{"formula": "Pd4BiSnFe6In2", "sg": "No. 99", "xc": "ML-r2SCAN", "reflectance (650 nm) [%]": 59.5}